According to an ML model of a learned potential, glassy 50.6SiO2–17.6Al2O3–31.8SrO (mol%) has a density of 3.08 g/cm³. According to an ML model of a learned potential, glassy 37.2Y2O3–24Al2O3–34.7SiO2–4.1Ta2O5 (mol%) has a density of 4.26 g/cm³. According to an ML model of a learned potential, glassy 88.3SiO2–6.7Y2O3–5Sc2O3 (mol%) has a density of 2.61 g/cm³. According to an ML model of a learned potential, glassy Si0.79Ta0.21O1.428N0.451 has a density of 3.61 g/cm³. At the ML model of a learned potential level, glassy Si15Sb5Se80 shows a density of 3.80 g/cm³. According to an ML model of a learned potential, glassy 72.7ZnO–21.2Ta2O5–6.1SiO2 (mol%) has a density of 5.58 g/cm³. According to an ML model of a learned potential, glassy Mg0.66Ge0.34O0.816N0.35 has a density of 3.39 g/cm³. According to an ML model of a learned potential, amorphous As17Si10Te73 has a density of 5.22 g/cm³. At the ML model of a learned potential level, glassy Ge0.83Y0.17O1.564N0.234 shows a density of 3.97 g/cm³. At the ML model of a learned potential level, glassy Si0.38Ta0.28Y0.22Ti0.12O1.213N0.545 shows a density of 5.10 g/cm³. According to an ML model of a learned potential, glassy Mg0.74Si0.26O0.796N0.309 has a density of 2.87 g/cm³. According to an ML model of a learned potential, glassy 62.1MgO–14.9Y2O3–23SiO2 (mol%) has a density of 3.64 g/cm³. According to an ML model of a learned potential, glassy 70.4SiO2–25.8Al2O3–3.8SrO (mol%) has a density of 2.48 g/cm³. According to an ML model of a learned potential, glassy Ge27Si23Se50 has a density of 3.82 g/cm³. At the ML model of a learned potential level, amorphous Ti80As20 oxynitride with 13% N shows a density of 4.30 g/cm³. At the ML model of a learned potential level, glassy Ga14As13Se73 shows a density of 4.34 g/cm³. At the ML model of a learned potential level, amorphous Al63La27As10 oxide shows a density of 4.13 g/cm³. At the ML model of a learned potential level, glassy As15Ge18Si10Se37Ga20 shows a density of 4.48 g/cm³. According to an ML model of a learned potential, glassy Ge25As14S39Se22 has a density of 3.28 g/cm³. According to an ML model of a learned potential, glassy Si14Ga11Te75 has a density of 4.96 g/cm³. According to an ML model of a learned potential, glassy 50.3TiO2–22.7Al2O3–27SiO2 (mol%) has a density of 3.23 g/cm³. At the ML model of a learned potential level, glassy Ge24S64Te12 shows a density of 2.86 g/cm³. According to an ML model of a learned potential, amorphous Sb72Ta28 oxide has a density of 5.11 g/cm³. At the ML model of a learned potential level, glassy 49.1GeO2–22.7Ta2O5–28.2SrO (mol%) shows a density of 5.31 g/cm³.